Approximate values: calculated results with some random noise added.

The approximate HSE06 with spin–orbit coupling value of the bulk-to-site segregation energy for Sn for Si in plane 1 (site 2, with 2 Ti and 2 Si as neighbours) at a contact of amorphous Ti0.50Si0.50 on Si, sample 10 is about -0.84 eV.
Checked the approximate r²SCAN (VASP, unrelaxed, k points: 2, spin orbit: False) bulk-to-site segregation energy for the Sn-on-Si defect in atomic layer 3 (site 1, next to 4 Si atoms) of the Si/amorphous Mo0.33Si0.67 junction, sample 2 and got about 0.2 eV.
For reference, the approximate r²SCAN (VASP, unrelaxed, cells: 4, k points: 2) bulk-to-site segregation energy for the phosphorus dopant replacing silicon at site 1 of plane 1, next to 1 Ti, 1 Ge and 2 Si atoms, at the interface between Si0.5Ge0.5 and amorphous Ti0.50(Si,Ge)0.50 (sample 3) is about -1.16 eV.
Using approximate HSE06 (Ansatz, unrelaxed, k points: 2, spin orbit: False), we find that the bulk-to-site segregation energy for the Sn-on-Si defect in atomic layer 2 (site 1, next to 4 Si atoms) of the Si/amorphous Mo0.33Si0.67 junction, sample 2 is 0.27 eV.
With approximate r²SCAN (VASP, unrelaxed, cells: 2), the bulk-to-site segregation energy for phosphorus substituted for silicon at site 5 (next to 1 Ti and 4 Si) in atomic layer 1 of wide sample 6 of an amorphous Ti0.50Si0.50 contact on silicon is about -0.37 eV.
The approximate HSE06 with spin–orbit coupling prediction for the bulk-to-site segregation energy of B for Si in plane 1 (site 1, with 1 Ti and 4 Si as neighbours) at a contact of amorphous Ti0.50Si0.50 on Si, sample 23 is -1.07 eV.
For reference, the approximate r²SCAN (VASP, relaxed) bulk-to-site segregation energy for Sn for Si in plane 3 (site 1, with 2 Ge and 2 Si as neighbours) at a contact of amorphous Ti0.50(Si,Ge)0.50 on Si0.5Ge0.5, sample 15 is about -0.15 eV.
With exchange and correlation described by approximate r²SCAN (Ansatz, unrelaxed), the bulk-to-site segregation energy for the B-on-Si defect in atomic layer 3 (site 1, next to 4 Si atoms) of the Si/amorphous Ti0.50Si0.50 junction, sample 3 is about -1.35 eV.
For the selenium dopant replacing silicon at site 1 of plane 1, next to 3 Ti, 2 Ge and 1 Si atoms, at the interface between Si0.5Ge0.5 and amorphous Ti0.50(Si,Ge)0.50 (sample 2), the bulk-to-site segregation energy at the approximate r²SCAN (VASP, relaxed) level of theory is -2.2 eV.
If approximate r²SCAN (VASP, relaxed, k points: 4) is used for substitutional P on Si site 3 (3 Ti, 1 Ge and 2 Si neighbors) in the amorphous Ti0.50(Si,Ge)0.50 contact layer on Si0.5Ge0.5 (sample 17), the resulting bulk-to-site segregation energy is about -0.98 eV.
The bulk-to-site segregation energy for S for Si in plane 5 (site 4, with 4 Si as neighbours) at a contact of amorphous Ti0.50(Si,Ge)0.50 on Si0.5Ge0.5, wide sample 5, according to approximate HSE06 with spin–orbit coupling, is -0.7 eV.
